Machine-learning estimates, not calculations

surrogate r²SCAN+rVV10 gives Cu2ZnGeSe4 (001) [I-42m] grown on Ag2SO4 (011) [Fddd] a work of separation of 0.8 J/m^2.

surrogate r²SCAN+rVV10 predicts that LuPd (110) [Pm-3m] grown on KMgH3 (110) [Pm-3m] (remark: this method failed a lab check: work of separation) has a work of separation of 1.2 J/m^2.

surrogate r²SCAN+rVV10 gives GaSb (110) [F-43m] grown on ZnS (110) [F-43m] a work of separation of 0.4 J/m^2.

surrogate r²SCAN+rVV10 predicts that PtSb (10-11) [P6_3/mmc] grown on Mo (100) [Im-3m] has a work of separation of 3.9 J/m^2.

surrogate r²SCAN+rVV10 gives CaTe (100) [Fm-3m] grown on Pb3O4 (110) [Pbam] a work of separation of 0.5 J/m^2.

surrogate r²SCAN+rVV10 gives Rh (111) [Fm-3m] grown on BaCl2 (001) [Pnma] (remark: this method failed a lab check: work of separation) a work of separation of 0.7 J/m^2.

surrogate r²SCAN+rVV10 predicts that FeNi3 (111) [Pm-3m] grown on CdSe (100) [F-43m] (remark: this method failed a lab check: work of separation) has a work of separation of 1.9 J/m^2.

surrogate r²SCAN+rVV10 gives TiSi (001) [Pnma] grown on TiC (100) [Fm-3m] a work of separation of 2.5 J/m^2.

surrogate r²SCAN+rVV10 gives Li2Te (110) [Fm-3m] grown on BeSiN2 (010) [Pna2_1] a work of separation of 0.7 J/m^2.

surrogate r²SCAN+rVV10 gives Na (100) [Im-3m] grown on BaNb4O6 (100) [P4/mmm] a work of separation of 0.8 J/m^2.

surrogate r²SCAN+rVV10 gives NbRh3 (100) [Pm-3m] grown on Sr2TiO4 (001) [I4/mmm] (remark: this method failed a lab check: work of separation) a work of separation of 2.3 J/m^2.

surrogate r²SCAN+rVV10 gives I-4 Cu2ZnSnS4(001) on P-31m BaSb2O6(10-12) a work of separation of 1.1 J/m^2.

surrogate r²SCAN+rVV10 predicts that NbIr (100) [P4/mmm] grown on LaGaO3 (001) [Pnma] (remark: this method failed a lab check: work of separation) has a work of separation of 3.1 J/m^2.

surrogate r²SCAN+rVV10 gives Ni2Ge (101) [Pnma] grown on Mg2Si (111) [Fm-3m] (remark: this method failed a lab check: work of separation) a work of separation of 1.9 J/m^2.

surrogate r²SCAN+rVV10 gives Fm-3m Au(111) on R-3c Ni3C(01-12) a work of separation of 3.4 J/m^2.

surrogate r²SCAN+rVV10 predicts that TiSi (001) [Pnma] grown on InSe (0001) [P-6m2] (remark: this method failed a lab check: work of separation) has a work of separation of 0.7 J/m^2.